Machine-learning estimates, not calculations

{"compound": "rock-salt CdO(100) on top of monoclinic BiVO₄(010)", "method": "surrogate r2SCAN+rVV10", "separation work [J m⁻²]": 0.75}
{"compound": "Fm-3m DyH2(111) on C2/c LuNbO4(110)", "method": "surrogate r2SCAN+rVV10", "remark": "this method failed a lab check: work of separation", "separation work [J m⁻²]": 1.18}
{"compound": "hexagonal Ta₂AlC(0001) on top of rhombohedral RbLuO₂(101̄4)", "method": "surrogate r2SCAN+rVV10", "remark": "this method failed a lab check: work of separation", "separation work [J m⁻²]": 0.91}
{"compound": "orthorhombic Cu₃Sn(100) on top of bcc V(110)", "method": "surrogate r2SCAN+rVV10", "separation work [J m⁻²]": 4.02}
{"compound": "interface between Al(001) and MnP-type NiGe(210)", "method": "surrogate r2SCAN+rVV10", "remark": "this method has passed no lab check, and failed one on pairs that react", "ideal work of separation (W_sep) [J m⁻²]": 2.26}
{"compound": "I41/a SrMoO4(112) on I4/mcm Ba3SiO5(112)", "method": "surrogate r2SCAN+rVV10", "separation work [J m⁻²]": 0.61}
{"compound": "cubic TmAu(111) on top of rhombohedral Cs₂O(0001)", "method": "surrogate r2SCAN+rVV10", "remark": "this method failed a lab check: work of separation", "separation work [J m⁻²]": 0.57}
{"compound": "fcc Rh(100) on top of antifluorite Ir₂P(100)", "method": "surrogate r2SCAN+rVV10", "separation work [J m⁻²]": 6.03}
{"compound": "hexagonal Pt₂Si₃(0001) on top of tetragonal CdGeAs₂(110)", "method": "surrogate r2SCAN+rVV10", "remark": "this method failed a lab check: work of separation", "separation work [J m⁻²]": 1.4}
{"compound": "hexagonal Y₅Ge₃(101̄0) on top of monoclinic CuAl(112̄)", "method": "surrogate r2SCAN+rVV10", "separation work [J m⁻²]": 2.84}
{"compound": "bcc K(100) on top of cubic LaPt₂(100)", "method": "surrogate r2SCAN+rVV10", "separation work [J m⁻²]": 1.17}
{"compound": "rhombohedral PdCoO₂(0001) on top of orthorhombic NbB(001)", "method": "surrogate r2SCAN+rVV10", "separation work [J m⁻²]": 5.15}
{"compound": "cubic ScSb(100) on top of tetragonal NbP(101)", "method": "surrogate r2SCAN+rVV10", "separation work [J m⁻²]": 1.66}
{"compound": "bcc Na(100) on top of orthorhombic CaNb₂O₄(100)", "method": "surrogate r2SCAN+rVV10", "remark": "this method failed a lab check: work of separation", "separation work [J m⁻²]": 0.71}
{"compound": "Pm-3n Nb3Te(111) on R-3 SbI3(0001)", "method": "surrogate r2SCAN+rVV10", "remark": "this method failed a lab check: work of separation", "separation work [J m⁻²]": 1.56}
{"compound": "tetragonal Ta₂Se(001) on top of hexagonal Ta₂AlC(0001)", "method": "surrogate r2SCAN+rVV10", "separation work [J m⁻²]": 1.85}
{"compound": "chalcopyrite AgAlTe₂(110) on top of orthorhombic PtO₂(010)", "method": "surrogate r2SCAN+rVV10", "separation work [J m⁻²]": 1.58}
{"compound": "cubic SrF₂(111) on top of rhombohedral SrCN₂(011̄2)", "method": "surrogate r2SCAN+rVV10", "separation work [J m⁻²]": 0.55}
{"compound": "Pm-3m YPt3(110) on Cmcm LaRh(010)", "method": "surrogate r2SCAN+rVV10", "separation work [J m⁻²]": 3.66}
{"compound": "hexagonal Zr₅Si₃(101̄0) on top of trigonal Ta₂C(0001)", "method": "surrogate r2SCAN+rVV10", "separation work [J m⁻²]": 4.72}
{"compound": "cubic Nb₃Sn(111) on top of cubic Cs₂PbCl₆(111)", "method": "surrogate r2SCAN+rVV10", "remark": "this method failed a lab check: work of separation", "separation work [J m⁻²]": 2.23}
{"compound": "P63/mmc Ti2AlN(0001) on Fm-3m Ag(110)", "method": "surrogate r2SCAN+rVV10", "separation work [J m⁻²]": 3.09}
{"compound": "trigonal AlPO₄(0001) on top of α-BiTaO₄(010)", "method": "surrogate r2SCAN+rVV10", "separation work [J m⁻²]": 0.34}
{"compound": "Pm-3n V3Si(110) on I4/mmm ZrAl3(001)", "method": "surrogate r2SCAN+rVV10", "separation work [J m⁻²]": 3.76}